Output of a DFT surrogate:

With ML-HSE, we obtain for La2MnNi6P5 (space group P-4m2) an estimated energy gap of 0.00 eV.